Machine-learning estimates, not calculations

formula & symmetry & case & theory & binding energy of the neutral pair [eV] \\
\hline
wurtzite GaN & P63mc & nearest-neighbor pair of a Mn_i interstitial and W at a Ga site & estimated HSE06 & 1.27 \\